Output of a DFT surrogate for known or invented materials:

NiWO4 (nickel(II) tungstate) in #88, (110) facet / ML-DFT-r2SCAN / filled surface-state level above Ev 0.251 eV
Na2ZnH4 in #62, (100) facet / ML-DFT-r2SCAN / filled surface-state level above Ev 0.210 eV
SrCO3 (strontium carbonate) in #62, (100) facet / ML-DFT-r2SCAN / filled surface-state level above Ev 0.434 eV
FeNbO4 (iron orthoniobate) in #12, (010) facet / ML-r2SCAN+U / filled surface-state level above Ev 0.191 eV
TlGa2N3 in Cmc21, (310) surface / ML-DFT-r2SCAN / filled surface-state level above Ev 0.145 eV
CaGeO3 (calcium metagermanate) in #15, (100) facet / ML-DFT-r2SCAN / filled surface-state level above Ev 0.269 eV
CaMgSbF in #129, (102) facet / ML-DFT-r2SCAN / filled surface-state level above Ev 0.529 eV
Mg2TaN3 in #36, (110) facet / ML-DFT-r2SCAN / filled surface-state level above Ev 0.357 eV
Ca2Ti2O7(O2) in #15, (11-1) facet / ML-DFT-r2SCAN / filled surface-state level above Ev 0.215 eV
La3MnGaS7 in #173, (10-10) facet / ML-DFT-r2SCAN / filled surface-state level above Ev 0.254 eV
BiNiO(TaO4) in #2, (1-10) facet / ML-r2SCAN+U / filled surface-state level above Ev 0.268 eV
TiCdSO5 in #60, (010) facet / ML-DFT-r2SCAN / filled surface-state level above Ev 0.199 eV
LaCaB3O7 in #67, (001) facet / ML-r2SCAN+U / filled surface-state level above Ev 0.522 eV
ScTlBi15B11O42 in #2, (1-11) facet / ML-DFT-r2SCAN / filled surface-state level above Ev 0.332 eV
KVO3 (potassium metavanadate) in #99, (100) facet / ML-DFT-r2SCAN / filled surface-state level above Ev 0.327 eV
Cs2CrO4 (caesium chromate) in #62, (100) facet / ML-DFT-r2SCAN / filled surface-state level above Ev 0.425 eV
LaEr3S6 in #11, (30-1) facet / ML-DFT-r2SCAN / filled surface-state level above Ev 0.496 eV
In2(HVO3)3 in #176, (11-23) facet / ML-DFT-r2SCAN / filled surface-state level above Ev 0.411 eV
MnGe2O4 in #88, (110) facet / ML-r2SCAN+U / filled surface-state level above Ev 0.269 eV
LaZnNO in #129, (101) facet / ML-DFT-r2SCAN / filled surface-state level above Ev 0.115 eV
Sr2MgTeO6 in #14, (010) facet / ML-DFT-r2SCAN / filled surface-state level above Ev 0.77 eV
GaTaO4 (gallium tantalate) in #12, (11-2) facet / ML-DFT-r2SCAN / filled surface-state level above Ev 0.472 eV
LaZn2O2(PO4) in #63, (110) facet / ML-DFT-r2SCAN / filled surface-state level above Ev 0.291 eV
SrGeF6 (strontium hexafluorogermanate) in #2, (01-1) facet / ML-DFT-r2SCAN / filled surface-state level above Ev 0.379 eV